Machine-learning estimates, not calculations

formula	functional	ideal work of separation [J/m²]
Pt2Ge3(001) (Pnma)/Na(110) (Im-3m) interface	ML-estimated r²SCAN+rVV10	1.4